Approximate values from a learned model for real and hypothetical materials (not simulated directly).

ML-r2SCAN+rVV10 shifted to the HSE06 gap gives Fr2CaCl4 in I4/mmm a refractive index at long wavelengths of 1.65.

ML-r2SCAN shifted to the HSE06 gap gives CaHAsO4 in I-4 a refractive index at long wavelengths of 1.65.

ML-r2SCAN shifted to the HSE06 gap predicts that KBF4 in Cmcm has a refractive index at long wavelengths of 1.370.

ML-r2SCAN shifted to the HSE06 gap gives Cs3Al4Ag9F24 in P21/c a refractive index at long wavelengths of 1.578.

ML-r2SCAN shifted to the HSE06 gap predicts that Ba10AcBi9O30 in P-1 has a refractive index at long wavelengths of 2.70.

ML-r2SCAN+U shifted to the HSE06 gap predicts that NaAgCu2O4 in C2/m has a refractive index at long wavelengths of 2.55.

ML-r2SCAN+U shifted to the HSE06 gap gives Na4GeTiO6 in C2 a refractive index at long wavelengths of 1.84.

ML-r2SCAN+rVV10 shifted to the HSE06 gap predicts that BaBeGeS4 in Fdd2 has a refractive index at long wavelengths of 2.19.